Estimated by a model fitted to DFT

ML-estimated HSE run on hexagonal gallium nitride, Fe_Ga-K_Ga associate (remark: shallow levels aren't counted) finished: charge-state transition level (+1/0) under the CBM = 2.77 eV
ML-predicted HSE run on 4H-silicon carbide, Ni_C-O_Si associate (remark: shallow levels aren't counted) finished: charge-state transition level (-1/-2) under the CBM = 0.54 eV
ML-predicted HSE run on monoclinic HfO2 [P21/c], As on O's site next to Sr on Hf's site (remark: shallow levels aren't counted) finished: charge-state transition level (+5/+3) under the CBM = 4.51 eV